# Properties predicted by machine learning for real and hypothetical materials

When a cubic Li$_{3}$VTe$_{4}$(100) slab [P$\bar{4}$3m] is calculated with an ML model of the study of adsorption in HSE06+D4 (starting from r2SCAN+rVV10's structures), the S adsorption energy (HSE06+D4) is 0.04 eV.
We ran ML-DFT-r2SCAN on the (110) surface of MnNi3Zn2 [Pmmm] and found that its adsorption energy E$_{ads}$ of H at the r2SCAN level is -0.81 eV.
We ran ML-DFT-r2SCAN on a monoclinic Sr$_{8}$Pd$_{2}$N(110) slab [C2/m] and found that its adsorption energy E$_{ads}$ of H at the r2SCAN level is -0.76 eV.
We ran ML-DFT-r2SCAN on a cubic PtRu$_{2}$Zn(110) slab [Fm$\bar{3}$m] and found that its adsorption energy E$_{ads}$ of H at the r2SCAN level is -0.70 eV.
We ran an ML model of the study of adsorption in HSE06 (starting from r2SCAN's structures) on a hexagonal Re$_{16}$CuSn$_{4}$C$_{8}$Se$_{8}$(10$\bar{1}$0) slab [P6$_{3}$/mmc] and found that its sulfur adsorption energy calculated with the HSE06 hybrid functional is -1.05 eV.
When the (01-18) surface of Rh2ZnB [R3m] is calculated with ML-RPBE, the RPBE E$_{ad}$(OH) is -0.43 eV.
We ran an ML model of the study of adsorption in HSE06+D4 (starting from r2SCAN's structures) on a tetragonal LiAlGe$_{2}$P$_{4}$(100) slab [I$\bar{4}$] and found that its energy of adsorption of CO from the D4-corrected HSE06 hybrid functional is -0.85 eV.
When a rhombohedral Fe$_{6}$CoAl(10$\bar{1}$4) slab [R$\bar{3}$m] is calculated with ML-BEEF-vdW, on RPBE's structures, the adsorption energy ΔE_H calculated with the BEEF-vdW functional is -0.54 eV.
When the (0001) surface of TmRu3B2 [P6/mmm] is calculated with an ML model of the study of adsorption in HSE06 (starting from r2SCAN's structures), the hydrogen adsorption energy calculated with the HSE06 hybrid functional is -1.01 eV.
We ran ML-RPBE on an orthorhombic KCoGa$_{4}$(011) slab [Pmma] and found that its RPBE-calculated carbon adsorption energy ΔE_C* is 2.97 eV.
We ran ML-RPBE on an orthorhombic Mo$_{3}$PdB$_{3}$(130) slab [Cmcm] and found that its RPBE-calculated hydrogen adsorption energy ΔE_H* is -0.76 eV.
When a monoclinic Mg$_{27}$Be$_{10}$Zn$_{2}$CoB$_{30}$(101) slab [C2/m] is calculated with an ML model of the study of adsorption in HSE06 (starting from r2SCAN's structures), the hydrogen adsorption energy calculated with the HSE06 hybrid functional is -0.87 eV.